According to ML-DFT-r2SCAN, Au1 Mg2 Pt9 [No. 123] has a plasma frequency of 5.22 eV.

At the ML-DFT-r2SCAN level, Al3 As4 Co1 In2 [No. 115] shows a plasma frequency of 2.40 eV.

At the ML-DFT-r2SCAN level, Ca4 Ga9 Ir12 La2 Ti3 [No. 115] shows a plasma frequency of 2.50 eV.

At the ML-DFT-r2SCAN level, La3 N4 Zr1 [No. 12] shows a plasma frequency of 3.71 eV.